Surrogate-model predictions

## Fm-3m ZrC(100) on C2/m TaSb2(20-1)
estimated r²SCAN+rVV10 results
work of separation: 1.05 J/m²

## cubic ScB12(111)/trigonal CaMg2Sb2(0001) interface
estimated r²SCAN+rVV10 results
remark: this method failed a lab check: work of separation
work of separation: 1.77 J/m²

## tetragonal Ag2BaGeS4(100)/rhombohedral NaLuS2(0001) interface
estimated r²SCAN+rVV10 results
work of separation: 0.33 J/m²

## hexagonal Sm(0001)/rhombohedral CuInO2(01-12) interface
estimated r²SCAN+rVV10 results
remark: this method failed a lab check: work of separation
work of separation: 3.03 J/m²